NbScRa2O6 (space group I4/mmm, No. 139) / ML-r2SCAN+U shifted to the HSE06 gap / refractive index extrapolated to infinite wavelength 2.15
Al8H5NO6 (space group C2/c) / ML-r2SCAN+rVV10 shifted to the HSE06 gap / refractive index extrapolated to infinite wavelength 1.76